Compound & Symmetry & Case & Functional & Result \\
\hline
AlLa2Ge & P-1, No. 2 & - & ML-r2SCAN & interband contribution to ε2 at 1.25 eV 21 \\
Ni8MgLiBa2 & P1, No. 1 & - & ML-r2SCAN & real part of the dielectric constant at a wavelength of 633 nm -4 \\
Au2Cu2Ga3MnLa2 & P4/nmm, No. 129 & - & ML-r2SCAN & reflectance at 650 nm 59 % \\
GaTiSc3Y15N19 & I4mm, No. 107 & - & ML-r2SCAN & solar absorptance αs (opaque) 68 % \\
AuPt2In2Al2Zr2 & Pnma, No. 62 & - & ML-r2SCAN & reflectance at 450 nm 50 % \\
HfCo4Au & F-43m & (110) surface & ML-r2SCAN & half the trace of the surface stress tensor (tensile positive) 1.9 N/m \\
MgAgNb4 & Cmmm, No. 65 & - & ML-r2SCAN & Poisson ratio 0.35 \\
BaHf2Co2AsO11 & Immm & - & ML-r2SCAN+U shifted to the HSE06 gap & refractive index n in the crystallographic c direction at λ = 589 nm 2.7 \\